Machine-learning estimates, not calculations

Q: What does ML-r2SCAN+rVV10 give for Pm-3m LiTl(110) on Pnma Mg2SiO4(100) (remark: this method failed a lab check: work of separation)?
A: The work of separation is 1.23 J/m².

Task: estimate the ML-r2SCAN+rVV10 result for the Ti3SiC2(0001) (P63/mmc)/BP(111)A (F-43m) interface (remark: this method failed a lab check: work of separation).
Answer: work of separation 4.78 J/m²